A fitted model's guesses for possibly hypothetical materials

| compound | space group | system | functional | migration barrier [eV] |
|---|---|---|---|---|
| BaScLiTe$_{3}$ | Cmcm | interstitial Li diffusion, ion charge: 1, path: the easiest | ML-HSE06 on a learned potential's paths | 0.55 |
| Sr$_{5}$Nb$_{4}$O$_{15}$ | P$\bar{3}$m1 | vacancy-mediated Sr self-diffusion, ion charge: 2, path: the easiest | ML-HSE06 on a learned potential's paths | 0.68 |
| KCuFe$_{2}$O$_{4}$ | P$\bar{6}$m2 | vacancy-mediated Fe self-diffusion, ion charge: 3, path: the easiest | ML-HSE06 on a learned potential's paths | 1.27 |
| LaSi3 | I4/mmm | Si migration by the vacancy mechanism, path: the easiest | ML-r2SCAN on a learned potential's paths | 0.66 |
| Gd3InFe3Cu3Ni14 | R3m | Ni migration by the vacancy mechanism, path: the easiest | ML-r2SCAN on a learned potential's paths | 1.15 |
| CdBe3S4 | R3m | Cd migration by the vacancy mechanism, charge: 2, path: the easiest | ML-HSE06 on a learned potential's paths | 0.81 |
| Cu4HfTe4 | P-43m | Te migration by the vacancy mechanism, charge: -2, path: the easiest | ML-HSE06 on a learned potential's paths | 1.47 |
| La$_{3}$Al$_{2}$CrO$_{9}$ | C2 | vacancy-mediated Cr self-diffusion, ion charge: 2, path: the easiest | ML-HSE06 on a learned potential's paths | 3.98 |
| WO$_{2}$ | P4$_{2}$/mnm | vacancy-mediated O self-diffusion, path: the easiest | ML-r2SCAN+U on a learned potential's paths | 1.66 |
| SnI$_{2}$ | Pnma | vacancy-mediated Sn self-diffusion, ion charge: 2, path: the easiest | ML-r2SCAN+rVV10 on a learned potential's paths | 0.99 |
| Ti$_{5}$V$_{4}$Si$_{4}$N$_{2}$ | Fd$\bar{3}$m | vacancy-mediated vanadium self-diffusion, path: the easiest | ML-r2SCAN on a learned potential's paths | 2.19 |
| Nb$_{5}$Ga$_{2}$Fe$_{9}$SiN$_{3}$ | Amm2 | vacancy-mediated Nb self-diffusion, path: the easiest | ML-r2SCAN on a learned potential's paths | 2.79 |
| Ti2Te3 | P63/m | Te migration by the interstitial mechanism, path: the easiest | ML-r2SCAN on a learned potential's paths | 0.34 |
| YGa | Cmcm | interstitial Ga diffusion, path: the easiest | ML-r2SCAN on a learned potential's paths | 0.73 |
| Rb$_{8}$MgPtBr$_{12}$ | P4/mmm | vacancy-mediated Br self-diffusion, ion charge: -1, path: the easiest | ML-r2SCAN+rVV10 on a learned potential's paths | 0.58 |
| LaFe$_{2}$Ga$_{2}$B | P$\bar{6}$2m | vacancy-mediated Ga self-diffusion, path: the easiest | ML-r2SCAN on a learned potential's paths | 1.04 |
| Mg3Ti9S20 | P1 | Mg migration by the vacancy mechanism, charge: 2, path: the easiest | ML-r2SCAN+U on a learned potential's paths | 0.89 |
| TlIn$_{5}$S$_{6}$ | P2$_{1}$/m | interstitial S diffusion, path: the easiest | ML-HSE06 on a learned potential's paths | 1.39 |
| Ga$_{8}$SbAs$_{7}$ | F$\bar{4}$3m | vacancy-mediated Ga self-diffusion, ion charge: 3, path: the easiest | ML-HSE06 on a learned potential's paths | 1.99 |
| V$_{5}$P$_{8}$ | C2/m | vacancy-mediated P self-diffusion, ion charge: -2, path: the easiest | ML-r2SCAN on a learned potential's paths | 0.86 |
| La2Mg4Nb4SeO16 | Cmc21 | O migration by the vacancy mechanism, charge: -2, path: the easiest | ML-r2SCAN on a learned potential's paths | 0.84 |
| SrTi2O4 | Cmcm | O migration by the interstitial mechanism, charge: -2, path: the easiest | ML-r2SCAN+U on a learned potential's paths | 0.37 |
| Re$_{3}$Ge | Pm$\bar{3}$n | vacancy-mediated Re self-diffusion, path: the easiest | ML-r2SCAN on a learned potential's paths | 1.74 |
| CdSr3Ti4O12 | P4/mmm | O migration by the vacancy mechanism, charge: -2, path: the easiest | ML-r2SCAN on a learned potential's paths | 0.57 |
| Sc$_{2}$SbP | P$\bar{4}$m2 | interstitial Sc diffusion, path: the easiest | ML-r2SCAN+rVV10 on a learned potential's paths | 0.87 |
| F2N | R-3m | F migration by the vacancy mechanism, path: the easiest | ML-r2SCAN+rVV10 on a learned potential's paths | 0.17 |
| AgScGeSe$_{3}$ | R3m | vacancy-mediated Se self-diffusion, ion charge: -2, path: the easiest | ML-HSE06 on a learned potential's paths | 0.77 |
| Co$_{3}$GaAl$_{2}$ | P4/mmm | interstitial Co diffusion, path: the easiest | ML-r2SCAN on a learned potential's paths | 0.35 |
| Sr$_{2}$PaVS$_{6}$ | P2$_{1}$/c | vacancy-mediated Pa self-diffusion, ion charge: 1, path: the easiest | ML-HSE06 on a learned potential's paths | 1.93 |
| Ce$_{3}$ON$_{3}$ | I$\bar{4}$3m | vacancy-mediated O self-diffusion, path: the easiest | ML-r2SCAN on a learned potential's paths | 1.74 |
| Na$_{2}$Si(PO$_{4}$)$_{2}$ | P$\bar{3}$ | vacancy-mediated P self-diffusion, ion charge: 2, path: the easiest | ML-HSE06 on a learned potential's paths | 1.97 |
| Y$_{10}$Ti$_{8}$O$_{3}$ | I4/mmm | vacancy-mediated O self-diffusion, path: the easiest | ML-r2SCAN on a learned potential's paths | 2.36 |